Values estimated by a neural network for real and hypothetical materials (not simulated directly)

* Cs$_{3}$SrMg$_{2}$F$_{9}$ (P$\bar{3}$m1): ML-DFT-r2SCAN mean electron effective mass 0.46 electron masses
* Pt2SnS6 (C2/m), (20-1) surface, from the bulk band edges: ML-DFT-HSE06 ionization potential 6.54 eV
* Na6LaSb3 (R-3m): ML-DFT-r2SCAN hole mass 0.52 m_e
* Na₂CaSnSi₄O₁₂(1 1 -1) surface (P2/c): ML-DFT-r2SCAN surface energy 1.18 J/m²
* F6 In3 Tb1 (R3): ML-DFT-HSE06 electronic permittivity 3.46
* Mn$_{3}$Ge$_{2}$ (Cmcm): ML-DFT-r2SCAN bulk modulus 87 GPa
* non-crystalline 75.8BaO·24.2La$_{2}$O$_{3}$: ML-r²SCAN with HSE06's shift (remark: a learned potential made the glass; this method failed a lab check) predicted Tauc gap 3.97 eV
* Sc$_{2}$O$_{3}$ (C2/m), S at the O position (SO), in the growth that favours it most: ML-r²SCAN with HSE06 band edges (remark: further charges may be stable) formation energy with Fermi level in mid gap 1.58 eV
* non-crystalline Si$_{0.62}$Ta$_{0.28}$Al$_{0.1}$O$_{1.599}$N$_{0.327}$: ML-DFT-r2SCAN (remark: a learned potential made the glass) formation energy -2.55 eV/atom
* BaCu$_{4}$Sb$_{2}$ (R$\bar{3}$m): ML-DFT-r2SCAN formation energy -0.30 eV per atom
* KTaO$_{3}$/LaGa$_{0.5}$Sc$_{0.5}$O$_{3}$ interface on a (001) KNbO$_{3}$ substrate: an ML model of a dielectric-dependent hybrid + SOC (remark: this method failed a lab check) hole barrier from the first layer into the second -0.09 eV
* In$_{2}$AlAs$_{3}$ (I$\bar{4}$m2), aluminum–indium anti-site defect pair, charge: 0: ML-r²SCAN+rVV10 energy to exchange two nearby atoms -0.07 eV